Estimated by a model fitted to DFT

With ML-HSE06, we obtain for La on Hf's site next to Mn on Hf's site in monoclinic HfO2 in P21/c a binding energy (positive if they attract) (Fermi level at mid-gap) of 0.2 eV. With ML-HSE06, we obtain for V_Ge-K_i in alpha-quartz germanium dioxide in No. 152 a binding energy (positive if they attract) (v_Ge(-4) + K_i(+1) → v_Ge–K_i(-3)) of 4.72 eV. Calculations on Ag_B-H_i in h-boron nitride in No. 194 with ML-estimated HSE06 yield a binding energy (positive if they attract) (Ag_B(0) + H_i(+1) → Ag_B–H_i(+1)) of 2.03 eV. Calculations on S on C's site next to interstitial F in 3C-SiC in F-43m with ML-estimated HSE06 yield a binding energy (positive if they attract) (S_C(+2) + F_i(-1) → S_C–F_i(+1)) of 1.11 eV.